At the ML-r2SCAN meta-GGA level, amorphous Ge0.35Si0.28Te0.37 (remark: a learned potential made the glass) shows an ε(0) of 19.0.
According to ML-r2SCAN meta-GGA, the (02-21) facet of Hf-Re-Pt compound Hf2RePt3 (space group R-3m) has a surface energy γ of 2.14 J/m^2.
According to ML-r2SCAN+rVV10, barium rhodium gold antimonide (Ba2RhAuSb2) (space group P-6m2) has a formation energy per atom of -0.90 eV atom⁻¹.
According to ML-r2SCAN+rVV10 with HSE06 band edges, I41/amd MoB(001) on top of P3221 SiO2(01-11) (remark: this method failed a lab check) has a Schottky barrier Φn of 3.55 eV.
According to ML-r2SCAN meta-GGA, Ba2TiPoO6 (space group Fm-3m) has a conduction-band effective mass of 1.16 mₑ.
At the ML-r2SCAN with HSE06 band edges level, Ti2N on InGaAs2(110) (remark: this method failed a lab check) shows a Schottky barrier Φn of -0.14 eV.
At the ML-HSE06 + SOC level, ZnxMg1−xSe (x = 0.1875)/InxGa1−xP (x = 0.625), (001) orientation, at the in-plane lattice constant of Zn0.5Mg0.5S (remark: this method failed a lab check) shows a band offset CBM(In0.625Ga0.375P) − CBM(Zn0.1875Mg0.8125Se) of -0.23 eV.
According to ML-r2SCAN and r2SCAN+rVV10, Ca3AsF3 (space group Pm-3m) has an electronic contribution to the dielectric constant of 4.12.